Learned estimates of DFT results for materials that may not exist (not simulated directly):

Task: estimate the ML-HSE06 + SOC result for the In0.375Al0.125Ga0.5As0.9375P0.0625/In0.6875Al0.3125As heterojunction, coherently strained to (110)-oriented InAs (remark: this method failed a lab check).
Answer: electron barrier from the first layer into the second 0.24 eV

Task: estimate the ML-r²SCAN+rVV10 with HSE06 band edges result for cubic cesium hexachlorostannate (100) on a cubic germanium(100) substrate.
Answer: valence offset (film less substrate) -3.25 eV

Task: estimate the ML-DD-RSH-CAM result for the oxygen vacancy in Sr2TiIn4GeO12 (space group C2/m, #12) (remark: further charges may be stable).
Answer: transition level above valence band (+1/0) 4.24 eV

Task: estimate the ML-r²SCAN+rVV10 result for P2Se3 in bilayer form (remark: this method failed a lab check).
Answer: work of separation 0.267 J/m²

Q: What does ML-r²SCAN+rVV10 give for amorphous Ag0.02Ge0.45Se0.53 (remark: a learned potential made the glass)?
A: The density is 4.79 g/cm³.

Q: What does ML-HSE06 hybrid DFT give for Na2Mg6(GeO3)7 (space group P321)?
A: The estimated band gap is 5.04 eV.

Task: estimate the ML-r²SCAN+rVV10 result for a Td-WTe2 contact to 1L-ZrNCl.
Answer: unrelaxed work of separation 0.22 J/m²

Q: What does ML-r2SCAN meta-GGA give for Ca6Mg2Rh (space group Fm-3m, #225)?
A: The estimated band gap is 0.00 eV.

Task: estimate the ML-r2SCAN meta-GGA result for CaAl5Bi2 (space group Immm, #71).
Answer: formation energy -0.07 eV/atom

Task: estimate the ML-r²SCAN+rVV10 result for Na3SrNiSn3Bi11 (space group P21/m, #11).
Answer: plasma frequency 2.96 eV

Task: estimate the ML-r2SCAN meta-GGA result for Hf and Al on each other's sites in Hf4AlGe7 (space group I-4m2) (charge: 0).
Answer: energy to exchange two nearby atoms 1.60 eV

Q: What does ML-r2SCAN meta-GGA give for Mn2CoRh (space group Imm2, #44)?
A: The plasma frequency is 3.13 eV.

Q: What does ML-r2SCAN meta-GGA give for the (101) surface of rubidium barium phosphate (space group Pnma, #62) (from the bulk band edges)?
A: The ionization energy is 5.38 eV.

Q: What does ML-r²SCAN+rVV10 give for hexagonal tungsten mononitride (0001) on top of cubic barium zirconate (100) (remark: this method failed a lab check)?
A: The work of separation is 2.37 J/m².

Q: What does ML-r2SCAN meta-GGA give for PtTi4N3 (space group P63/mmc, #194)?
A: The bulk modulus is 249 GPa.

Q: What does ML-r2SCAN meta-GGA give for amorphous As49Sr33Fe10Al8 oxide (remark: a learned potential made the glass)?
A: The static dielectric constant is 10.2.

Q: What does ML-RPBE give for the (311) surface of TiCu2 (space group Fddd, #70)?
A: The adsorption energy of H by RPBE is -0.58 eV.

Task: estimate the ML-r2SCAN meta-GGA result for CaAl2 on a cadmium telluride (001) substrate.
Answer: interface energy -0.47 J/m²

Task: estimate the ML-r2SCAN meta-GGA result for the (01-12) surface of Sc7Ta46SiGe7 (space group R-3m, #166).
Answer: work function 3.86 eV

Task: estimate the ML-r²SCAN+rVV10 result for tetragonal pentavanadium trisilicide (101) on top of tetragonal Zr3GeO8(001) (remark: this method failed a lab check).
Answer: work of separation 2.45 J/m²

Task: estimate the ML-r2SCAN meta-GGA result for the (0001) surface of KSiIO6 (space group P312, #149).
Answer: ionization energy 5.04 eV

Q: What does ML-HSE06 + SOC give for In0.0625Al0.9375As0.3125Sb0.6875/In0.75Al0.25As0.75Sb0.25 on In0.75Al0.25As(001) (remark: this method failed a lab check)?
A: The hole barrier from the first layer into the second is -0.07 eV.

Task: estimate the ML-RPBE result for the (0001) surface of W2AuN (space group R-3m, #166).
Answer: adsorption energy of NH by RPBE 1.67 eV

Q: What does ML-r²SCAN+rVV10 with HSE06 band edges give for indium(101) deposited on Mg-terminated potassium magnesium fluoride (001)?
A: The electron barrier is 4.23 eV.

Task: estimate the ML-r2SCAN meta-GGA result for the a-ZrO2/crystalline Ru3Nb interface, interfacial oxygen 2 nm⁻² (remark: a learned potential made the glass; this method failed a lab check).
Answer: effective work function 4.27 eV

Task: estimate the ML-r²SCAN with hybrid band edges result for the a-Be0.7Si0.3O1.3–gallium arsenide interface (remark: a learned potential made the glass; this method failed a lab check).
Answer: electron barrier 3.47 eV

Q: What does an ML model of the study of a defect (r²SCAN+rVV10, against HSE06's band edges, with one trapped carrier's self-interaction removed) give for Cu on Zn's site in Mg4ZnSe5 (space group R3m) (remark: further charges may be stable)?
A: The defect's formation energy in mid-gap, under the growth that favours it is 0.36 eV.

Task: estimate the ML-r2SCAN meta-GGA result for GdGeSbO6 (space group P312, #149).
Answer: hole mass 4.5 m_e

Q: What does ML-r2SCAN meta-GGA give for Zr6AlSn (space group Cm)?
A: The plasma frequency is 2.51 eV.

Task: estimate the ML-r2SCAN meta-GGA result for Ti–Zr–Si–Hf–O glass (12 at.% Ti, 11.3 at.% Zr, 5.7 at.% Si, 4.3 at.% Hf and 66.7 at.% O) (remark: a learned potential made the glass).
Answer: static dielectric constant 19.1

Task: estimate the ML-r²SCAN with HSE06 band edges result for PdIn on CdS(0001) (remark: this method failed a lab check).
Answer: electron barrier 0.32 eV

Task: estimate the ML-r2SCAN meta-GGA result for amorphous Al0.62Si0.25La0.13O1.625 (remark: a learned potential made the glass).
Answer: formation energy -3.17 eV/atom